Surrogate-model predictions for materials that may not exist (not calculations).

We ran ML-r2SCAN meta-GGA on CrGeSe (space group C2221) and found that its absolute value of the hydrostatic piezoelectric modulus d_h is 0.45 pC/N.
We ran ML-r2SCAN meta-GGA on tetragonal CaTiNi2Sb2 (space group I-42d) and found that its absolute value of the hydrostatic piezoelectric modulus d_h is 0.07 pC/N.
When rhombohedral Sc2AlFe3Mo3O18 (space group R3) is calculated with ML-r2SCAN+U and HSE06, the absolute value of the hydrostatic piezoelectric modulus d_h is 1.29 pC/N.
We ran ML-r2SCAN meta-GGA on tetragonal LuScV2O8 (space group I-4m2) and found that its absolute value of the hydrostatic piezoelectric modulus d_h is 0.00 pC/N.
We ran ML-r2SCAN meta-GGA on orthorhombic Ca2InPN4 (space group Pmn21) and found that its absolute value of the hydrostatic piezoelectric modulus d_h is 2.71 pC/N.
When orthorhombic GaAl2P3 (space group Imm2) is calculated with ML-r2SCAN meta-GGA, the absolute value of the hydrostatic piezoelectric modulus d_h is 0.01 pC/N.
We ran ML-r2SCAN and HSE06 on triclinic Sc3Y5O12 (space group P1) and found that its absolute value of the hydrostatic piezoelectric modulus d_h is 0.46 pC/N.
When tetragonal LuGaO4 (space group I4122) is calculated with ML-r2SCAN+U and HSE06, the absolute value of the hydrostatic piezoelectric modulus d_h is 0.00 pC/N.